Estimates from a network trained on simulations for possibly hypothetical materials (not first-principles results):

Calculations on Na4Mg5Si4Sb3As7 (P63/mmc) with ML-r2SCAN yield a basal-plane hole effective mass of 0.57 mₑ.
Calculations on AgCl8Ga2Tl (No. 148) with ML-r2SCAN+rVV10 yield a basal-plane hole effective mass of 7.6 mₑ.